Machine-learning estimates, not calculations

Q: What does estimated HSE06 give for As on C's site next to interstitial Na in C in Fd-3m?
A: The complex binding energy (energy released on pairing) for Fermi energy at mid-gap is -1.29 eV.

Task: estimate the ML-HSE06 result for the C-Pd pair (CSi–PdSi) in Si.
Answer: complex binding energy (energy released on pairing) for neutral pair from neutral constituents 0.62 eV

Task: estimate the ML-estimated r2SCAN result for N hopping between interstitial positions in cuprite Cu2O (-1 charge state).
Answer: migration barrier 0.99 eV

Task: estimate the surrogate HSE06 result for the Ge-Ge pair (GeTi–GeTi) in anatase TiO2 in I4_1/amd, no. 141.
Answer: complex binding energy (energy released on pairing) for (Ge_Ti-Ge_Ti)^× formed from Ge_Ti^× + Ge_Ti^× 0.07 eV

Q: What does estimated r2SCAN give for Se migration by the vacancy mechanism in La2O3 in P-3m1 (hexagonal, on O's site, paired with a vacancy of O, charge 0)?
A: The migration barrier is 2.95 eV.

Q: What does ML-estimated HSE06 give for the B-S pair (BMg–SO) in MgO?
A: The complex binding energy (energy released on pairing) for Fermi energy at the valence band edge is 2.13 eV.

Task: estimate the ML-predicted HSE06 result for the Co-Li pair (Co_Si–Li_i) in 4H-SiC.
Answer: complex binding energy (energy released on pairing) for (Co_Si-Li_i)^• formed from Co_Si^× + Li_i^• 0.56 eV

Q: What does ML-estimated HSE06 give for the S-Se pair (SO–SeO) in rutile GeO2 in P4_2/mnm, no. 136?
A: The complex binding energy (energy released on pairing) for Fermi energy at mid-gap is 0.2 eV.